* CsKSc2S4 (P-6m2): ML-r²SCAN effective mass of a hole (m*h) 1.00 mₑ
* Y2CuScTe5 (Fd-3m): ML-r²SCAN+rVV10 effective mass of a hole (m*h) 0.42 mₑ
* Li2PbCaBr6 (P31m): ML-r²SCAN+rVV10 effective mass of a hole (m*h) 1.96 mₑ
* Rb5Cs3H8 (R-3m): ML-r²SCAN+rVV10 effective mass of a hole (m*h) 0.83 mₑ
* SrCaSiSnSe6 (P21/c): ML-r²SCAN+rVV10 effective mass of a hole (m*h) 1.64 mₑ
* Sr6N3H2Cl (P-3m1): ML-r²SCAN effective mass of a hole (m*h) 16.6 mₑ
* CsYSi2AgBr9 (P1): ML-r²SCAN+rVV10 effective mass of a hole (m*h) 2.11 mₑ
* In2MgPdO6 (P2_1/c): ML-r²SCAN effective mass of a hole (m*h) 2.62 mₑ